A machine-learned model estimated all of the following values to approximate the stated functional; they are not calculations or measurements. Some random noise has been added.

Going by ML-estimated HSE06, the binding energy (drop in energy from two distant neutral defects to one neutral pair) for the Hf interstitial and the Ru interstitial side by side in SiGe should be 1.45 eV.
When a dopant-vacancy complex of composition In2AlV in Ge (remark: all defects neutral) is treated with ML-estimated HSE06, the total vacancy-dopant binding energy is 2.6 eV.
The entry for Be at a site normally held by Si directly beside one W atom in place of a host Ge atom in SiGe (F-43m) records the ML-estimated HSE06 pair binding energy (energy of the isolated neutral defects minus that of the neutral pair) as 0.0 eV.
Turning to C substituting for Si in the first coordination shell of the Ta interstitial in silicon (remark: all defects neutral), the ML-estimated HSE06 binding energy amounts to 0.1 eV.
The table lists the ML-estimated HSE06 attachment energy (one extra neutral interstitial joining a neutral cluster, positive if bound) for an interstitial Ru atom trapped by the vacancy-dopant cluster As3V in Si (Fd-3m) as 2.15 eV.
Q: What is the ML-estimated HSE06 pair binding strength (energy by which the neutral pair lies below its separate neutral constituents) for germanium with a single N atom replacing Ge sitting right next to Cu at a site normally held by Ge? A: about 1.0 eV.
If ML-estimated HSE06 is used for a defect pair in silicon with one Ni atom in place of a host Si atom next to one Au atom in an interstitial position (remark: all defects neutral), the resulting pair binding energy is 2.1 eV.
With exchange and correlation described by ML-estimated HSE06, the interstitial trapping energy (energy before capture minus energy after, neutral charge states throughout) for an interstitial Hf atom attached to the dopant-decorated vacancy Al2V in Ge is 2.4 eV.
In the case of interstitial O bound to the vacancy-dopant cluster Sn4V in silicon, the incremental binding energy (separate cluster and interstitial minus the combined complex, all neutral) from ML-estimated HSE06 is about 0.21 eV.
